Surrogate-model predictions (not first-principles results):

Formula	Space group	Case	Theory	Remark	Result
non-crystalline Ge0.32Te0.41Se0.27	-	-	ML-r2SCAN+rVV10	a learned potential made the glass	gravimetric density 4.95 g/cc
Zr (zirconium)	P6_3/mmc, #194	dilute Cu impurity	ML-DFT-r2SCAN	-	E_sol relative to the pure solute element 0.58 eV
crystalline MoAlN2 on an amorphous Al2O3 substrate, interfacial oxygen 2 nm⁻²	-	-	ML-DFT-r2SCAN	a learned potential made the glass; this method failed a lab check	eWF 4.09 eV
amorphous Si0.9Sc0.1O1.95 on 4H-SiC	-	-	ML-r2SCAN with hybrid band edges	a learned potential made the glass; this method failed a lab check	barrier height for electrons going from 4H-SiC to Si0.9Sc0.1O1.95 2.94 eV
C13H10BrNO2	P-1	(-121) surface, from the bulk band edges	ML-DFT-HSE06	-	ionization potential (IP) 6.05 eV
Ga6 Nb20 Sb3 Se3	Ama2, #40	-	ML-DFT-r2SCAN	-	predicted E_gap 0.00 eV
Co5 Mn4 Zn1	Pmmm, #47	-	ML-DFT-r2SCAN	-	K0 165 GPa
Ti (titanium)	Im-3m, #229	dilute Ni impurity	ML-DFT-r2SCAN	-	E_sol relative to the pure solute element -0.16 eV
2L-AlTe2Se	-	-	ML-r2SCAN+rVV10	this method failed a lab check	separation energy per unit area 0.310 J m⁻²
BaCa7La4P4N16	Pmn21	-	ML-DFT-r2SCAN	without LO-TO splitting	maximum zone-center phonon frequency (no LO-TO splitting) 956 cm-1
(100)-oriented Pd3 Si2 Sr1 surface	P2_1/m, #11	-	ML-RPBE	-	RPBE-calculated oxygen adsorption energy ΔE_O* -1.27 eV
Cd24 Hg7 Pd1 Te32	P2, #3	-	ML-DFT-HSE06	-	predicted E_gap 0.68 eV
Rb2HgO2(001)/ScNiBi(100) stack	-	-	ML-r2SCAN+rVV10 with HSE06 band edges	-	barrier height for holes going from Rb2HgO2 to ScNiBi -2.00 eV
Co4Ni3	R3	-	ML-DFT-r2SCAN	-	intraband plasma frequency 5.87 eV
junction between β-Al0.5In0.25Ga1.25O3 and β-Al1.25In0.25Ga0.5O3 (substrate: β-Al0.25Ga1.75O3(−201))	-	-	an ML model of a dielectric-dependent hybrid + spin-orbit coupling	this method failed a lab check	barrier height for holes going from β-Al0.5In0.25Ga1.25O3 to β-Al1.25In0.25Ga0.5O3 0.28 eV
Er2SiO5 (erbium monosilicate)	Pm, #6	(310) slab	ML-DFT-r2SCAN	4f levels left out	ionization potential (IP) 6.33 eV
Li3NiO3	Pnnm	-	ML-r2SCAN+U, with HSE06's ε∞	-	total (electronic + ionic) dielectric constant 8.7
Ir3 Sc1 Y2	P6_3/mmc, #194	-	ML-DFT-r2SCAN	-	intraband plasma frequency 3.44 eV
Ru2CoAg	P4/mmm	-	ML-DFT-r2SCAN	-	K0 195 GPa
Cr1 F15 Zr3	R-3c, #167	-	ML-DFT-HSE06	-	high-frequency dielectric constant 2.36
Mn2 O8 Se2 Sn1	Pmmm, #47	-	ML-r2SCAN+U and HSE06	-	high-frequency dielectric constant 3.39
In0.1875Ga0.8125As0.6875Sb0.3125/ZnSe0.4375Te0.5625 on InP(110)	-	-	ML-HSE06 + spin-orbit coupling	this method failed a lab check	barrier height for electrons going from In0.1875Ga0.8125As0.6875Sb0.3125 to ZnSe0.4375Te0.5625 0.66 eV
Ru11HClO47	P1	-	ML-DFT-r2SCAN	-	K0 13.4 GPa
(010)-oriented Ba1 Cl3 Rb1 surface	P2_1/c, #14	-	ML-r2SCAN+rVV10	-	surface energy per unit area 0.29 J m⁻²
Ca1 Ge8 Ir1 La3 Ni3	Immm, #71	-	ML-r2SCAN, quasi-harmonic to first order	-	r2SCAN-calculated average linear thermal expansivity at T = 300 K 12.1 ×10⁻⁶ K⁻¹
Zn(OH)F (zinc hydroxyfluoride)	P2_12_12_1, #19	(101) slab, from the bulk band edges	ML-DFT-HSE06	-	ionization potential (IP) 8.31 eV
crystalline Ti3LaC4 on an amorphous Al2O3 substrate, interfacial oxygen 7 nm⁻²	-	-	ML-DFT-r2SCAN	a learned potential made the glass; this method failed a lab check	eWF 4.08 eV
(211)-oriented B1 Ni6 Sn2 surface	Fm-3m, #225	-	ML-DFT-r2SCAN	-	E_ads(F) from r2SCAN -1.00 eV
W(110) on WO2(111) (tugarinovite structure)	-	-	ML-r2SCAN+rVV10	this method failed a lab check	interface separation energy 2.74 J m⁻²
Ag2GeS3	Cmc21	Sb on Ge's site	ML-DD-RSH-CAM	further charges may be stable	(0/1-) acceptor level above the valence band 1.34 eV
(110)-oriented Ge1 O4 Si1 surface	Ibam, #72	-	ML-r2SCAN+rVV10	-	ionization potential (IP) 8.27 eV
(111)-oriented Pt1 Zn3 surface	Pm-3m, #221	-	ML-RPBE	-	CO adsorption energy (RPBE) -0.60 eV